Estimated by a model fitted to DFT

Compound & Method & Remark & Work of separation [J/m²] \\
\hline
MoP (10-10) (P-6m2) with a Pt (111) (Fm-3m) overlayer & ML-estimated r2SCAN+rVV10 & - & 4.08 \\
ScAl3 (100) (Pm-3m) with a Ti4O5 (100) (I4/m) overlayer & ML-estimated r2SCAN+rVV10 & - & 2.14 \\
ZrTe2 (0001) (P-3m1) with a PtSn2 (111) (Fm-3m) overlayer & ML-estimated r2SCAN+rVV10 & - & 0.48 \\
BaGeO3 (001) (P212121) with a CdS (100) (F-43m) overlayer & ML-estimated r2SCAN+rVV10 & - & 0.75 \\
Ba3P2O8 (0001) (R-3m) with a SiO2 (10-10) (P3221) overlayer & ML-estimated r2SCAN+rVV10 & - & 1.1 \\
V3B2 (100) (P4/mbm) with an Al (111) (Fm-3m) overlayer & ML-estimated r2SCAN+rVV10 & - & 3.8 \\
MgO (100) (Fm-3m) with a CdO (100) (Fm-3m) overlayer & ML-estimated r2SCAN+rVV10 & - & 0.79 \\
InS (010) (Pnnm) with a NiSi2 (111) (Fm-3m) overlayer & ML-estimated r2SCAN+rVV10 & this method failed a lab check: work of separation & 1.24 \\
Re(0001) on TiSi(001) (FeB structure) & ML-estimated r2SCAN+rVV10 & this method has passed no lab check, and failed one on pairs that react & 4.22 \\
TiW (111) (Fd-3m) [bcc (111)] with a LaZn5 (0001) (P6/mmm) overlayer & ML-estimated r2SCAN+rVV10 & - & 3.49 \\
Ni2B (211) (I4/mcm) with a ThN (100) (Fm-3m) overlayer & ML-estimated r2SCAN+rVV10 & - & 3.17 \\
HfSi2 (101) covered by Ca (111) & ML-estimated r2SCAN+rVV10 & this method has passed no lab check, and failed one on pairs that react & 2.01 \\
Li (100) (Im-3m) with a V3B4 (112) (Immm) overlayer & ML-estimated r2SCAN+rVV10 & - & 2.09 \\
OsAs2 (101) (Pnnm) with a GeO2 (100) (P42/mnm) overlayer & ML-estimated r2SCAN+rVV10 & - & 1.09 \\
TiB (210) covered by Al3Sc (111) & ML-estimated r2SCAN+rVV10 & this method has passed no lab check, and failed one on pairs that react & 3.42 \\
BiOF (001) (P4/nmm) with a Ti3AlN (100) (Pm-3m) overlayer & ML-estimated r2SCAN+rVV10 & this method failed a lab check: work of separation & 1.15 \\
In4Sn3O12 (001) (P-1) with a Ba2NF (10-14) (R-3m) overlayer & ML-estimated r2SCAN+rVV10 & - & 1.58 \\
SrHfO3 (101) (Pnma) with a MnAl (001) (P4/mmm) overlayer & ML-estimated r2SCAN+rVV10 & this method failed a lab check: work of separation & 1.73 \\
Ca3SnO (110) (Pm-3m) with an Ir (111) (Fm-3m) overlayer & ML-estimated r2SCAN+rVV10 & this method failed a lab check: work of separation & 2.13 \\
Ni(111) on RhSi(001) (FeSi structure) & ML-estimated r2SCAN+rVV10 & this method has passed no lab check, and failed one on pairs that react & 3.64 \\
TiO2 (110) (P42/mnm) with a LiGa (110) (Fd-3m) overlayer & ML-estimated r2SCAN+rVV10 & this method failed a lab check: work of separation & 1.06 \\
Im-3m Nb(100) on Pm-3m TmIn3(100) & ML-estimated r2SCAN+rVV10 & - & 3.43 \\
Mo2N (001) (I41/amd) with an YPo (100) (Fm-3m) overlayer & ML-estimated r2SCAN+rVV10 & - & 1.55 \\
Pm-3m NdZn(110) on P-4m2 CdZnTe2(100) [zincblende (110)] & ML-estimated r2SCAN+rVV10 & this method failed a lab check: work of separation & 1.43 \\